ML estimates

ML-r2SCAN+rVV10 run on C12H9BrFN3O3 (space group Cc, #9) finished: CBM effective mass = 8.4 mₑ
ML-r2SCAN with HSE06 band edges run on BaSiAg2HgSeS6 (space group Pc, #7), Si vacancy (VSi), at the defect's most favorable μ limit (remark: further charges may be stable) finished: formation energy (EF = Eg/2) = 1.44 eV
ML-DFT-r2SCAN run on amorphous Al42Y38Si14Ti6 oxide (remark: a learned potential made the glass) finished: per-atom formation energy = -3.38 eV atom⁻¹
ML-DFT-r2SCAN run on In3AgSn12Au8 (space group R3m, #160) finished: resistivity ρ at 300 K = 27.3 micro-ohm cm
ML-DFT-r2SCAN run on Ag2Ir2SnAs(103) slab (space group I-42d, #122) finished: E_surf = 1.00 J/m²
ML-r2SCAN+rVV10, from the Fermi surface run on Cu2Au2Se5 (space group R3m, #160) finished: average unscreened plasma frequency = 2.82 eV
ML-DFT-r2SCAN run on Nb2O2(SnO4) (space group I-43d, #220) finished: κL (avg., isotopically pure, 300 K, r2SCAN-BTE) = 2.09 W m-1 K-1
ML-DFT-r2SCAN run on V2O2Te(102) slab (space group I4/mmm, #139) finished: WF = 4.32 eV
ML-r2SCAN+rVV10 run on LaB6(111) covered by Os(0001) (remark: this method failed a lab check) finished: interfacial cleavage energy = 3.05 J/m²
ML-DFT-r2SCAN run on Ba3Y12Zn4In15Ag4(100) slab (space group P1, #1) finished: E_surf = 0.91 J/m²
ML-r2SCAN+rVV10 run on PtCoO2(0001)/BaF2(111) interface (remark: this method failed a lab check) finished: work of separation (WoS) = 1.19 J/m²
ML-DD-RSH-CAM run on B2O3 (space group Cmc21) finished: estimated E_gap = 11.26 eV